Machine-learning estimates, not calculations

## CaF2(111) with a SrCl2(111) overlayer
ML-r²SCAN+rVV10 results
work of separation: 0.4 J/m²